HfSiS/ZrNCl monolayer; ML-r2SCAN+rVV10 with HSE06 band edges (remark: this method failed a lab check); electron injection barrier: 0.30 eV
HfPt2 (P6/mmm); ML-r2SCAN; formation energy from the elements: -1.02 eV atom⁻¹
YLiS$_2$ (P2$_1$2$_1$2$_1$, #19); ML-r2SCAN; formation energy from the elements: -2.08 eV atom⁻¹
GaAlO3 (C2/m), Si on Ga's site; ML-r2SCAN with HSE06 band edges (remark: further charges may be stable); charge-state transition level (0/+) referenced to the VBM: 5.09 eV